# Output of a DFT surrogate for real and hypothetical materials

Crystal & Space group & Method & Formation enthalpy [eV per atom] \\
\hline
Ca15TiO16 & P-4m2 & ML-r²SCAN+U & -3.18 \\
rhombohedral Mn$_2$IBrCl$_2$ & R3m, No. 160 & ML-r²SCAN+U & -1.33 \\
rhombohedral Na$_2$ZrH$_2$I$_4$ & R-3m, No. 166 & ML-r²SCAN+rVV10 & -1.00 \\
orthorhombic Sr$_3$CaSc$_6$N$_4$ & Cmme, No. 67 & ML-r²SCAN & -1.07 \\